Approximate values: calculated results with some random noise added.

Property: metastable (0/-) level's depth below the conduction band minimum; system: a Ti-on-Hf substitution complexed with a Sr-on-Hf substitution in monoclinic hafnium zirconium oxide HfZrO₄ (Pc, no. 7, ordered arrangement of the alloy atoms) (remark: the host may rearrange around Sr_Hf–Ti_Hf(0)); approximate HSE06 value: 3.93 eV.
The approximate HSE06 data give the metastable (+/0) level's depth below the conduction band minimum for a vacant P site complexed with an O-on-P substitution in zinc blende GaP (remark: the host may rearrange around O_P–v_P(0); O_P–v_P can rearrange into a lower defect) as 2.09 eV.
In this work, the metastable (0/-) level's depth below the conduction band minimum for N on O's site next to Y on Ti's site in anatase TiO2 (I41/amd) at the approximate HSE06 level is 1.41 eV.
The table lists the approximate HSE06 metastable (5+/4+) level's depth below the conduction band minimum for F on O's site next to N on O's site in monoclinic ZrO2 (P21/c) (remark: F_O–N_O(+5) may not be converged) as 3.8 eV.
The approximate HSE06 metastable (-/2-) level's depth below the conduction band minimum for a H interstitial complexed with a Ge-on-Y substitution in cubic O₃Y₂ (Ia-3, no. 206) is 1.9 eV.
Result for Ga on Al's site next to Si on Al's site in alpha-Al2O3 (R-3c), approximate HSE06 level, metastable (0/-) level's depth below the conduction band minimum: 1.69 eV.
The approximate HSE06 metastable (2+/+) level's depth below the conduction band minimum for a C-on-P substitution complexed with a Be-on-In substitution in cubic InP (F-43m, no. 216) is 1.31 eV.
Within approximate HSE06, the metastable (0/-) level's depth below the conduction band minimum for an Y-on-Zr substitution complexed with an Al-on-Zr substitution in monoclinic O₂Zr (remark: the host may rearrange around Al_Zr–Y_Zr(0)) comes to 2.9 eV.
The metastable (3+/2+) level's depth below the conduction band minimum for a Si-on-La substitution complexed with a Hf-on-La substitution in hexagonal La₂O₃, according to approximate HSE06, is 5.13 eV.
For a S-on-O substitution in monoclinic HfO₂ (P2₁/c, no. 14), the metastable (2+/+) level's depth below the conduction band minimum at the approximate HSE06 level of theory is about 3.1 eV.
What does approximate HSE06 give for the metastable (-/2-) level's depth below the conduction band minimum of a P-on-Si substitution complexed with a Mg-on-Si substitution in beta-N₄Si₃ (P6₃/m, no. 176)? about 0.02 eV.
Result for a vacant Ga site complexed with a Si-on-Ga substitution in beta-Ga₂O₃ (remark: Si_Ga–v_Ga can rearrange into a lower defect), approximate HSE06 level, metastable (-/2-) level's depth below the conduction band minimum: about 2.68 eV.
The value we adopt for the approximate HSE06 metastable (2+/+) level's depth below the conduction band minimum of a Si-on-Al substitution complexed with a Ge-on-Al substitution in wurtzite AlN (P6₃mc, no. 186) is about 1.43 eV.
Method: approximate HSE06; property: metastable (2+/+) level's depth below the conduction band minimum; structure: a S-on-O substitution complexed with an Ag-on-Zn substitution in zincite (OZn); value: 1.91 eV.
For a system consisting of a Ta-on-Zr substitution complexed with a C-on-O substitution in monoclinic O₂Zr (P2₁/c, no. 14), the approximate HSE06 metastable (+/0) level's depth below the conduction band minimum is 2.74 eV.
